Estimates, from a fitted model

Columns: ML-estimated average volume per atom [Å³]; ML-estimated polycrystalline bulk modulus [gigapascals]; ML-estimated Debye temperature [K]; ML-estimated thermal conductivity [W/(m K)]
BF5C5BrAgO2 = 14.76, 11.1, 182, 1.04
SrAg2SnS4 = 23.6, 40.4, 196, 0.63
Rb2VAg5S6 = 24.2, 29.7, 167, 0.327
GdH6Se2BrO11 = 12.49, 38.3, 280, 1.47
V4PH6AuO2F6 = 10.58, 59, 334, 1.68
Ge0.21Ga0.79 = 19.69, 61, 268, 31.8
LaMn2 = 20.3, 55, 215, 3.41
TaGaAu2 = 16.41, 171, 167, 22.6
K3Tm2Ag4Br13 = 30.9, 17.5, 127, 0.329
CsNd2Li3Te5 = 32.0, 25.4, 183, 0.75
CuHg3As2Br3 (C2/c) = 26.7, 29.7, 141, 0.54
La6Sc4C5S9Cl7 = 21.6, 54, 275, 1.52
BH10N2Br5O = 14.62, 13.1, 200, 0.75
Ge5Sc3 = 18.25, 93, 386, 16.7
Na4Ni2BiBr2NO3 = 17.66, 39.2, 241, 1.46
Li2In2SnSe6 (Cc) = 26.5, 27.4, 198, 1.63